| formula | theory | remark | work of separation [J/m²] |
|---|---|---|---|
| Pm-3m CsCl(110) on I-42m Zr3GeO8(101) | ML-r2SCAN+rVV10 | this method failed a lab check | 0.79 |
| rhombohedral KYS2(10-11) covered by cubic SrCl2(111) | ML-r2SCAN+rVV10 | this method failed a lab check | 0.40 |
| hexagonal Ti2GaC(0001) covered by fcc Rh(100) | ML-r2SCAN+rVV10 | this method failed a lab check | 6.42 |
| Cmcm ZrGe2(001) on Fm-3m Cu(100), fit 2 | ML-r2SCAN+rVV10 | this method failed a lab check | 2.58 |
| cubic BaSnO3(110) covered by cubic ZnS(110) | ML-r2SCAN+rVV10 | this method failed a lab check | 1.10 |
| Fm-3m ScS(100) on I-42d CuGaSe2(110) | ML-r2SCAN+rVV10 | this method failed a lab check | 0.89 |
| Fm-3m NbN(100) on Pmn21 Cu2ZnSiS4(110) | ML-r2SCAN+rVV10 | this method failed a lab check | 0.81 |
| orthorhombic GeS(100) covered by orthorhombic BaSiO3(001) | ML-r2SCAN+rVV10 | this method failed a lab check | 0.52 |
| c-BN(110) covered by orthorhombic BaPdS2(010) | ML-r2SCAN+rVV10 | this method failed a lab check | 0.40 |
| tetragonal ZnF2(100) covered by tetragonal NbAs(001), lattice match 2 | ML-r2SCAN+rVV10 | this method failed a lab check | 2.50 |
| antiperovskite Ti3InN(110) covered by cubic Ir(100) | ML-r2SCAN+rVV10 | this method failed a lab check | 6.41 |
| hexagonal Ru(0001) covered by rutile RuO2(100), lattice match 2 | ML-r2SCAN+rVV10 | this method failed a lab check | 3.15 |
| fcc Au(100) covered by cubic YSe(100), lattice match 4 | ML-r2SCAN+rVV10 | this method failed a lab check | 2.06 |
| tetragonal SnF4(001) covered by C15 YNi2(100), lattice match 2 | ML-r2SCAN+rVV10 | this method failed a lab check | 3.85 |
| cubic Ge(100) covered by cubic MgSe2(110) | ML-r2SCAN+rVV10 | this method failed a lab check | 1.11 |
| Pm-3m FeCo(110) on Fm-3m BaO(100) | ML-r2SCAN+rVV10 | this method failed a lab check | 1.00 |
| orthorhombic Si2N2O(110) covered by tetragonal TiAlN2(001) [rock salt (100)] | ML-r2SCAN+rVV10 | this method failed a lab check | 2.67 |
| tetragonal ZnF2(101) covered by hexagonal Ti2AlC(0001) | ML-r2SCAN+rVV10 | this method failed a lab check | 3.37 |
| Pm-3m PbTiO3(100) on I222 Ag2BaSnSe4(100) | ML-r2SCAN+rVV10 | this method failed a lab check | 0.48 |
| Im-3m Na(110) on Fd-3m SrPd2(111) | ML-r2SCAN+rVV10 | this method failed a lab check | 1.05 |
| Fdd2 Au2O3(010) on Fm-3m Li2Se(110), fit 2 | ML-r2SCAN+rVV10 | this method failed a lab check | 2.24 |
| orthorhombic TlI(001) covered by orthorhombic CsO(011) | ML-r2SCAN+rVV10 | this method failed a lab check | 0.25 |
| Fm-3m ThSe(100) on F-43m ZnSe(110) | ML-r2SCAN+rVV10 | this method failed a lab check | 0.86 |
| rhombohedral Bi2GeTe4(0001) covered by hexagonal Sr3GaN3(0001) | ML-r2SCAN+rVV10 | this method failed a lab check | 0.45 |